Surrogate-model predictions

Compound & Symmetry & System & Functional & Pair binding energy for a Fermi level at the conduction band's bottom [eV] \\
\hline
HfO2 & Pca21 & nickel on the hafnium site paired with a scandium atom occupying a hafnium site & ML-HSE06 & -0.3 \\